{"formula": "amorphous Ge27Te66S7", "xc": "ML-r2SCAN", "remark": "a learned potential made the glass", "static relative permittivity": 25.2}
{"formula": "Rb2NiO2", "sg": "I4/mmm", "xc": "ML-r²SCAN+U and HSE06", "ε(0)": 6.38}
{"formula": "monoclinic Cu5Al3F24", "sg": "C2/m", "xc": "ML-r²SCAN+U+rVV10", "remark": "without LO-TO splitting", "highest Γ-point phonon frequency [cm-1]": 749}
{"formula": "KH12C3S5N5", "sg": "P-1", "case": "(110) surface", "xc": "ML-r²SCAN+rVV10", "specific surface energy [J/m2]": 0.21}